- glassy Ta0.55Lu0.27Hf0.18O2.14: ML-r2SCAN with HSE06's shift (remark: a learned potential made the glass; this method failed a lab check) predicted optical band gap Eg from the Tauc plot 4.8 eV
- glassy Si0.7H0.18N0.08O0.04 (mass density 1.809 g cm⁻³): ML-DFT (r2SCAN) (remark: a learned potential made the glass) static relative permittivity εr 10
- glassy Te0.62Si0.19Ge0.19: ML-r2SCAN+rVV10 (remark: a learned potential made the glass) modulus of elasticity in tension 20 GPa
- La3Co4Al2 [P-42m]: ML-DFT (r2SCAN) bulk modulus K 62 GPa